Neural-network predictions for known or invented materials (not simulated directly)

With ML-r²SCAN+rVV10 with HSE06 band edges, we obtain for the tetragonal NiSi3P4(102)/tetragonal CuInSe2(101) heterojunction, coincidence cell 2 a valence band step from CuInSe2 to NiSi3P4 of 0.43 eV.

Calculations on the tetragonal ZnSnP2(110)/chalcopyrite CaGeN2(001) heterojunction with ML-r²SCAN+rVV10 with HSE06 band edges yield a valence band step from CaGeN2 to ZnSnP2 of 1.06 eV.

With ML-r²SCAN+rVV10 with HSE06 band edges, we obtain for the rhombohedral NaInSe2(10-14)/tetragonal InGaAs2(112) [zincblende (110)] heterojunction a valence band step from InGaAs2 to NaInSe2 of -1.39 eV.

With ML-r²SCAN+rVV10 with HSE06 band edges, we obtain for I-42m Cu2WS4(001) on I4/mmm Ba2ZnN2(110) a valence band step from Ba2ZnN2 to Cu2WS4 of -1.42 eV.

With ML-r²SCAN+rVV10 with HSE06 band edges, we obtain for the rhombohedral KTbS2(0001)/β-Ag2MoO4(111) heterojunction, coincidence cell 2 (remark: 4f levels left out) a valence band step from Ag2MoO4 to KTbS2 of 0.52 eV.

With ML-r²SCAN+rVV10 with HSE06 band edges, we obtain for P-3m1 SnS2(0001) on F-43m GaAs(111)B a valence band step from GaAs to SnS2 of -1.94 eV.

With ML-r²SCAN+rVV10 with HSE06 band edges, we obtain for the rhombohedral CdCl2(0001)/cubic AlP(110) heterojunction a valence band step from AlP to CdCl2 of -2.66 eV.

Calculations on the cubic ZnSe(111)A/orthorhombic Ca2Ge(001) heterojunction with ML-r²SCAN+rVV10 with HSE06 band edges yield a valence band step from Ca2Ge to ZnSe of -1.73 eV.

With ML-r²SCAN+rVV10 with HSE06 band edges, we obtain for the tetragonal Ba2ZrO4(001)/orthorhombic BaPdS2(110) heterojunction a valence band step from BaPdS2 to Ba2ZrO4 of -1.22 eV.

Calculations on the orthorhombic Ag2O3(010)/orthorhombic ScAlO3(110) heterojunction with ML-r²SCAN+rVV10 with HSE06 band edges yield a valence band step from ScAlO3 to Ag2O3 of 0.34 eV.

Calculations on the cubic NaCl(110)/TiO2(110) (P42/mnm) heterojunction with ML-r²SCAN+rVV10 with HSE06 band edges yield a valence band step from TiO2 to NaCl of -0.34 eV.

With ML-r²SCAN+rVV10 with HSE06 band edges, we obtain for the orthorhombic Al4CO4(110)/tetragonal HfO2(001) heterojunction, coincidence cell 3 a valence band step from HfO2 to Al4CO4 of 1.77 eV.